Estimated by a model fitted to DFT

Crystal  Space group  System  Functional  Result
ferroelectric orthorhombic HfO2  -  N-Na pair (N_O–Na_Hf)  surrogate hybrid DFT (HSE06)  binding energy (positive if they attract) (N_O(-1) + Na_Hf(-3) → N_O–Na_Hf(-4)) -0.82 eV
alpha-Al2O3  R-3c  Ag on Al's site next to interstitial K  surrogate hybrid DFT (HSE06)  binding energy (positive if they attract) (between neutral defects) 7.71 eV